Surrogate-model predictions for real and hypothetical materials (not first-principles results)

At the ML-DFT (r2SCAN) level, Na3PrBi2S6 [#12] shows an effective mass of holes of 0.91 m₀.
At the ML-r²SCAN+U level, NaNi2CoO4 [#10] shows a predicted E_gap of 2.16 eV.
At the ML-r²SCAN+rVV10 level, BaScSe2 [#166] shows a rigidity modulus of 35.8 GPa.
At the ML-DFT (r2SCAN) level, the (201) surface of FeCr2Se4 [C2/m] (from the bulk band edges) shows an ionization potential (IP) of 5.25 eV.
According to ML-DFT (r2SCAN), BaTaNbO6 [P-3] (remark: without LO-TO splitting) has an ω_max(Γ) of 779 cm-1.
At the ML-r²SCAN0 level, SrAc2F8 [#12] shows a static dielectric constant of 10.1.
According to ML-DFT (r2SCAN), amorphous Ge29Si14Te54Se3 (remark: a learned potential made the glass) has a static relative permittivity of 18.6.
At the ML-HSE06+D3 level, Ca4ZnSe5 [R3m] shows a predicted E_gap of 2.58 eV.